Machine-learning estimates for materials that may not exist.

ML-r2SCAN and r2SCAN+rVV10 gives CsTmBeTe3 [#63] an electronic permittivity of 5.9. ML-r2SCAN predicts that platinum in aluminum at 700 K has a free energy of segregation to grain boundaries of -0.6 eV. ML-r2SCAN+rVV10 with HSE06 band edges gives the point defect Be_Al in InAl2Sb3 [#9] (in the growth limit that most favours this defect) (remark: further charges may be stable) a formation energy with Fermi level in mid gap of 0.0 eV. ML-r2SCAN+rVV10 predicts that a CaF2(110) (Fm-3m)/SrZrO3(100) (Pm-3m) stack (remark: this method failed a lab check) has a work of separation of 1.4 J/m². ML-HSE06 predicts that Li on Sr's site in SrSn(PO4)2 [C2/c] (remark: further charges may be stable) has a transition level above valence band (0/-1) of 0.8 eV. ML-r2SCANh gives SrMgCdS3 [#36] a predicted band gap of 3.5 eV. ML-r2SCAN+rVV10 with HSE06 band edges gives the IrO2(100) (P4_2/mnm)/AgGaSe2(101) (I-42d) interface (remark: this method failed a lab check) an electron barrier of 0.7 eV. ML-r2SCAN predicts that a V3Rh/In2AsP(001) Schottky contact has an interface energy of 0.5 J/m². ML-r2SCAN predicts that Mg5AgSn2 [#55] has a predicted band gap of 0.0 eV. ML-r2SCAN+rVV10 gives TiV2Te6 [#12] an energy of formation of -0.6 eV per atom. ML-r2SCAN+rVV10 gives the Pb(100)–monolayer MoSe2 interface a unrelaxed work of separation of 0.4 J/m². ML-HSE06 gives the (10-17) surface plane of NaLi2Al3H12 [#148] (from the bulk band edges) an ionization potential of 7.1 eV.